ML estimates (not calculations).

[ML-DFT-r2SCAN] CaSnTeO6 in P-31c, (0001) surface: IP = 5.67 eV
[ML-r2SCAN+rVV10 with HSE06 band edges] Cmce P(010) on Fm-3m BaTe(100), fit 2: valence band step from BaTe to P = 0.34 eV